Crystal; Space group; Case; Theory; Remark; Result
orthorhombic Sc2GaAlTe6; Pmn2_1, #31; Zn atom occupying a Ga lattice site; an ML model of the study of a defect (r2SCAN, against HSE06's band edges); further charges may be stable; defect's formation energy in mid-gap, under the growth that favours it 0.11 eV
monoclinic PdGeO4; C2/m, #12; Cr atom occupying a Ge lattice site; ML-r2SCAN+rVV10 with HSE06 band edges; further charges may be stable; transition level above valence band (+1/0) 0.69 eV
(01-18) rhombohedral Ta4Nb7V10Re3Os2 surface; R3m, #160; -; ML-r²SCAN; -; surface energy 3.10 J/m2
monoclinic MnAsS3; C2/m, #12; As-on-Mn antisite; ML-r2SCAN+rVV10 with HSE06 band edges; further charges may be stable; transition level above valence band (0/-1) 1.51 eV